ClK3O3Te (No. 156), (0001)-oriented surface by ML-DFT-r2SCAN => surface energy σ 0.2 J m-2